Neural-network predictions:

ML-r²SCAN+U and HSE06 run on Ba2InRuO6 (C2/m) finished: infrared intensity I_IR of the strongest IR-active phonon = 2237 km/mol
ML-r2SCAN run on thallium magnesium sulfide (Tl₂MgS₄) (Fd-3m, cubic) finished: infrared intensity I_IR of the strongest IR-active phonon = 1842 km/mol
ML-r2SCAN run on RbPaSb2 (R-3m) finished: infrared intensity I_IR of the strongest IR-active phonon = 527 km/mol
ML-r²SCAN and HSE06 run on copper chromium vanadium sulfide (CuCr₄VS₈) (F-43m, cubic) finished: infrared intensity I_IR of the strongest IR-active phonon = 1650 km/mol
ML-r2SCAN run on Ba₄Ca₂Ti₃S₉O₃ (P1, triclinic) finished: infrared intensity I_IR of the strongest IR-active phonon = 2649 km/mol
ML-r²SCAN+rVV10 and r²SCAN run on Al2Si4F10(F2) (P-1) finished: infrared intensity I_IR of the strongest IR-active phonon = 1037 km/mol
ML-r²SCAN+U and HSE06 run on strontium magnesium manganese fluoride (SrMgMnF₆) (C2/c, monoclinic) finished: infrared intensity I_IR of the strongest IR-active phonon = 424 km/mol
ML-r2SCAN run on La₃O₄F (P-1, triclinic) finished: infrared intensity I_IR of the strongest IR-active phonon = 1161 km/mol
ML-r²SCAN+rVV10 and r²SCAN run on rubidium selenide (Rb₃Se₅) (P1, triclinic) finished: infrared intensity I_IR of the strongest IR-active phonon = 89 km/mol
ML-r²SCAN and HSE06 run on SnGeMoO₆ (P4₂nm, tetragonal) finished: infrared intensity I_IR of the strongest IR-active phonon = 2624 km/mol
ML-r²SCAN+rVV10 and r²SCAN run on potassium mercury selenide (K₆HgSe₄) (P6₃mc, hexagonal) finished: infrared intensity I_IR of the strongest IR-active phonon = 342 km/mol
ML-r2SCAN run on hafnium magnesium arsenide (Hf₂Mg₃As₁₀) (R-3c, rhombohedral) finished: infrared intensity I_IR of the strongest IR-active phonon = 1340 km/mol
ML-r2SCAN run on francium osmium oxide (Fr₄OsO₄) (I4/m, tetragonal) finished: infrared intensity I_IR of the strongest IR-active phonon = 2039 km/mol
ML-r2SCAN run on barium silver tin sulfide (BaAg₂SnS₄) (P3₁21, trigonal) finished: infrared intensity I_IR of the strongest IR-active phonon = 335 km/mol
ML-r²SCAN+rVV10 and r²SCAN run on SrCa₇I₄N₄ (P1, triclinic) finished: infrared intensity I_IR of the strongest IR-active phonon = 2597 km/mol
ML-r2SCAN run on B2BiAs (P-4m2) finished: infrared intensity I_IR of the strongest IR-active phonon = 117 km/mol